Estimates, from a fitted model

compound | ML-estimated E_g [electron-volts]
MoH5C5Cl3 is 2.83
AlSnH6C2I3 is 2.65
Be0.21OZn0.79 is 3.91
RbHgBi0.08Sb0.92Se3 is 1.60
Nb3Se2NO11 is 3.24
V0.87Sb0.13S2 is 0.69
PrGaAs2 is 0.66
Ta0.12Nb1.88Tl4S11 is 1.74
BaIn3GaGeS9 is 2.86
Ba1.19La0.81FeSbO6 is 1.81
RbLiIn2Se4 is 2.43
MgAl2Se4 is 3.46
Cs3Bi1.63Sb0.37Br9 is 2.50
TbV2FeO8 is 1.90
AsInMg2Te5 is 1.09
BaCa4Nb3NO11 is 3.29
BaCaIn4GeN4 is 1.23
Cs2SnBr2.36Cl3.64 is 3.82
K2TiI6 is 1.07
KSrPSe4 is 2.76
Sr3InO4Cl (I4/mcm, tetragonal) is 4.00
BaSm2Se4 (I-43d, cubic) is 2.13
CsLaSe2 is 3.20
ZrBr4 is 3.69